Sr3Al2Sb4 (Pnnm), Dy on Sr's site; ML-r²SCAN+rVV10 with HSE06 band edges (remark: further charges may be stable; 4f levels left out); transition level ε(+/0) measured from the VBM: 0.77 eV
CsAg$_5$Te$_3$ (P4$_2$/mnm), Sr replacing Ag; ML-HSE06 hybrid DFT (remark: further charges may be stable); transition level ε(+/0) measured from the VBM: 0.49 eV
KNa$_5$AlAs$_3$ (P-1), K self-interstitial; ML-HSE06 hybrid DFT (remark: further charges may be stable); transition level ε(+/0) measured from the VBM: 1.27 eV
Rb$_2$AgSbS$_4$ (Pnn2), S self-interstitial; ML-r²SCAN+rVV10 with HSE06 band edges (remark: further charges may be stable); transition level ε(+/0) measured from the VBM: 0.30 eV
Sb$_3$AsSe$_6$ (R3), Se on the As site; ML-r²SCAN+rVV10 with HSE06 band edges (remark: further charges may be stable); transition level ε(+/0) measured from the VBM: 0.35 eV
Na$_2$PdSeS (Cmc2$_1$), F replacing S; ML-r²SCAN+rVV10 with HSE06 band edges (remark: further charges may be stable); transition level ε(+/0) measured from the VBM: 0.73 eV
Zn$_3$Mo$_2$O$_9$ (P2$_1$/m), Cl replacing O; ML-HSE06 hybrid DFT (remark: further charges may be stable); transition level ε(+/0) measured from the VBM: 3.06 eV
AgSbO$_2$ (R-3m), Te replacing Sb; ML-DD-RSH-CAM (remark: further charges may be stable); transition level ε(+/0) measured from the VBM: 1.53 eV